Task: estimate the ML-r2SCAN+rVV10 result for orthorhombic indium oxide bromide (InOBr) (Pmmn).
Answer: elastic anisotropy index Aᵁ 3.8

Q: What does ML-r2SCAN give for cubic Sc2N3 (I-43d)?
A: The magnetic moment per atom is 0.001 μB per atom.